{"compound": "europium yttrium oxide (Eu3YO6)", "space_group": "R-3, no. 148", "method": "ML-DD-r2SCANH with spin-orbit coupling", "predicted band gap [eV]": 4.42}
{"compound": "intermetallic Co2Ru2Ir5", "space_group": "P-1, no. 2", "method": "ML-r2SCAN", "formation energy per atom [eV/atom]": 0.04}
{"compound": "K2Ti4O9", "space_group": "C2/c", "system": "(001) surface", "method": "ML-r2SCAN+rVV10", "surface formation energy [J/m2]": 0.68}
{"compound": "48HfO2–28SiO2–24ZrO2 glass (mol%)", "method": "ML-r2SCAN+rVV10", "remark": "a learned potential made the glass", "modulus of elasticity [GPa]": 117}
{"compound": "Sr4N2BrCl", "space_group": "R-3m", "method": "ML-r2SCAN", "high-frequency dielectric constant": 4.36}
{"compound": "NdIn3(BiO3)4", "space_group": "R32, no. 155", "method": "ML-HSE06", "remark": "4f levels left out", "predicted band gap [eV]": 3.97}
{"compound": "amorphous Al50Si34Li9Mg7 oxide", "method": "ML-r2SCAN+rVV10", "remark": "a learned potential made the glass", "modulus of elasticity [GPa]": 102}
{"compound": "Si0.68La0.26Ti0.06O1.603N0.178 glass", "method": "ML-HSE06", "remark": "a learned potential made the glass", "predicted energy gap including band tails [eV]": 4.30}
{"compound": "copper manganese fluoride (CuMn2F6)", "space_group": "C2/m, no. 12", "method": "ML-r2SCAN+U and HSE06", "high-frequency dielectric constant": 2.43}
{"compound": "Sn18Te4Se78 glass", "method": "ML-r2SCAN+D3", "remark": "a learned potential made the glass", "E_form [eV/atom]": -0.08}
{"compound": "thallium tin fluoride (TlSn2F5)", "space_group": "P3, no. 143", "method": "ML-r2SCAN", "rigidity modulus [GPa]": 8.0}
{"compound": "RbEu2Si4O10F", "space_group": "P-1", "method": "ML-HSE06", "predicted band gap [eV]": 2.12}
{"compound": "glassy Fe41Co27P32", "method": "ML-r2SCAN", "remark": "a learned potential made the glass", "dens. [g/cc]": 7.09}
{"compound": "francium lead fluoride (FrPbF5)", "space_group": "Imma, no. 74", "method": "ML-r2SCAN", "hole effective mass mh* [mₑ]": 6.0}
{"compound": "scandium oxide (ScO2)", "space_group": "Pnma, no. 62", "system": "oxygen vacancy (V_O) diffusion, ion charge: -2, path: the easiest", "method": "ML-HSE06 on a learned potential's paths", "migration energy [eV]": 0.70}
{"compound": "barium bismuth oxide (BaBi2O6)", "space_group": "P-31m, no. 162", "method": "ML-r2SCAN", "high-frequency dielectric constant": 4.00}
{"compound": "InP/AlSb0.4375As0.5625 heterojunction, coherently strained to (001)-oriented In0.125Al0.875As", "method": "ML-HSE06 + SOC", "remark": "this method failed a lab check", "conduction band offset (AlAs0.5625Sb0.4375 relative to InP) [eV]": 0.39}
{"compound": "Sb4Te5Se", "space_group": "Cm, no. 8", "method": "ML-HSE06", "predicted band gap [eV]": 0.39}
{"compound": "H4Si3O4", "space_group": "I-42d", "system": "(102) surface", "method": "ML-r2SCAN+rVV10", "surface formation energy [J/m2]": 0.39}
{"compound": "amorphous Ni49Al28Si23 oxide", "method": "ML-r2SCAN+rVV10", "remark": "a learned potential made the glass", "E_form [eV/atom]": -2.51}
{"compound": "cesium sulfide (Cs2S2)", "space_group": "Immm, no. 71", "system": "H_i", "method": "an ML model of the study of a defect (r2SCAN+rVV10, against HSE06's band edges)", "remark": "further charges may be stable", "formation energy of the defect with the Fermi level at mid-gap, under growth conditions that favour it [eV]": 0.87}
{"compound": "La2Y2O5(O2)", "space_group": "P-3m1", "system": "La vacancy, in the growth that favours it most", "method": "ML-r2SCAN with HSE06 band edges", "remark": "further charges may be stable", "formation energy ΔEf with the Fermi level at the center of the bandgap [eV]": 0.71}
{"compound": "(SF3)(BF4)", "space_group": "P-421m, no. 113", "method": "ML-r2SCAN+rVV10", "electron effective mass [mₑ]": 5.7}
{"compound": "1T-TaSe2/single-layer phosphorene contact", "method": "ML-r2SCAN+rVV10 with HSE06 band edges", "remark": "this method failed a lab check", "n-type Schottky barrier [eV]": 1.11}